Machine-learning estimates, not calculations

Within ML-HSE06, Ga on Mo's site next to Re on Mo's site in 2H-MoS2 [P63/mmc] (remark: shallow levels aren't counted) is found to have a transition level above valence band (-1/-2) of 0.89 eV.

Within estimated HSE06, interstitial Co complexed with an Al dopant on a Si site in 4H-silicon carbide [P6$_3$mc] (remark: shallow levels aren't counted) is found to have a transition level above valence band (0/-1) of 3.01 eV.

Lu on Al's site next to Mg on Al's site in wurtzite AlN [P63mc] was studied in ML-HSE06 (remark: shallow levels aren't counted), where its transition level above valence band (0/-1) equals 0.82 eV.

A missing O atom complexed with an Ag dopant on a Zr site in ordered Hf$_{0.5}$Zr$_{0.5}$O$_2$ [Pc] (ordered mixed crystal) was studied in estimated HSE06 (remark: shallow levels aren't counted), where its transition level above valence band (-4/-5) equals 5.54 eV.

A P dopant on a N site complexed with a Nb dopant on a Ga site in wurtzite gallium nitride was studied in estimated HSE06 (remark: shallow levels aren't counted), where its transition level above valence band (+1/0) equals 2.59 eV.

Within ML-predicted HSE06, interstitial Be next to interstitial Ni in HfO2 [Pca21] (remark: shallow levels aren't counted) is found to have a transition level above valence band (+4/+3) of 2.12 eV.

Within estimated HSE06, interstitial vanadium complexed with a Si dopant on an O site in alpha-alumina [R$\bar{3}$c] (remark: shallow levels aren't counted) is found to have a transition level above valence band (+1/0) of 4.31 eV.

A Si self-interstitial complexed with interstitial N in diamond cubic silicon [Fd$\bar{3}$m] was studied in ML-predicted HSE06 (remark: shallow levels aren't counted), where its transition level above valence band (+1/-1) equals 1.09 eV.

A Sc dopant on a Sr site complexed with a Li dopant on a Ti site in antiferrodistortive strontium titanate was studied in ML-estimated HSE06 (remark: shallow levels aren't counted), where its transition level above valence band (0/-2) equals 1.07 eV.

Within estimated HSE06, interstitial Ni complexed with a Si dopant on an As site in zincblende gallium arsenide (remark: shallow levels aren't counted) is found to have a transition level above valence band (+1/0) of 0.38 eV.

Interstitial Li complexed with an I dopant on a Si site in zincblende Si$_{0.5}$Ge$_{0.5}$ (ordered mixed crystal) was studied in surrogate HSE06 (remark: shallow levels aren't counted), where its transition level above valence band (+1/0) equals 0.63 eV.

Within ML-estimated HSE06, a missing O atom complexed with a Fe dopant on a Zr site in baddeleyite (zirconia) (remark: shallow levels aren't counted) is found to have a transition level above valence band (+2/+1) of 0.87 eV.

A Zn dopant on a Ge site complexed with a Na dopant on a Ge site in rutile germanium dioxide was studied in estimated HSE06 (remark: shallow levels aren't counted), where its transition level above valence band (-2/-3) equals 1.89 eV.

Be on Si's site next to a vacancy of O in Si2N2O [Cmc21] was studied in estimated HSE06 (remark: shallow levels aren't counted), where its transition level above valence band (+1/0) equals 0.69 eV.